These calculated values have been blurred a little, so none is exact

compound & symmetry & case & theory & remark & result \\
\hline
HfZrO4 & Pc & La on Zr's site next to Sr on Hf's site, an ordered alloy & approximate HSE & - & E$_{bind}$ (La$_\text{Zr}$′ + Sr$_\text{Hf}$′′ → (La$_\text{Zr}$-Sr$_\text{Hf}$)′′′, > 0 is attractive) -0.07 eV \\
theta-Al$_2$O$_3$ & No. 12 & Al-site Ga next to O-site N & approximate HSE & - & E$_{bind}$ (Ga$_\text{Al}^{×}$ + N$_\text{O}$′ → (Ga$_\text{Al}$-N$_\text{O}$)′, > 0 is attractive) 0.15 eV \\
monoclinic ZrO$_2$ & - & Zr-site Sc next to an O vacancy & approximate HSE & - & E$_{bind}$ (neutral pair from neutral constituents, > 0 is attractive) 4.37 eV \\
zircon-type HfSiO$_4$ & - & Hf-site Ti next to a Si vacancy & approximate HSE & Ti_Hf–v_Si(-4) may not be converged; Ti_Hf–v_Si can rearrange into a lower defect; v_Si(-4) may not be converged; v_Si can rearrange into a lower defect & E$_{bind}$ (Fermi energy at mid-gap, > 0 is attractive) 1.3 eV \\